Estimated by a model fitted to DFT

| Formula | Symmetry | System | Method | Remark | Result |
|---|---|---|---|---|---|
| monoclinic ZrO2 | P21/c | Ti on Zr's site next to Ti on Zr's site | surrogate HSE | shallow levels aren't counted | trap level Et − Ev (+/0) 0.45 eV |
| β-Si3N4 | - | zirconium-on-silicon substitution next to a sulfur-on-nitrogen substitution | estimated HSE | shallow levels aren't counted | trap level Et − Ev (2-/3-) 5.46 eV |
| 4H-SiC | P6_3mc, no. 186 | nickel at an interstitial site next to a phosphorus-on-silicon substitution | surrogate HSE | shallow levels aren't counted | trap level Et − Ev (+/0) 2.35 eV |
| cassiterite (SnO2) | - | hydrogen at an interstitial site next to chlorine at an interstitial site | estimated HSE | shallow levels aren't counted | trap level Et − Ev (2+/0) 2.78 eV |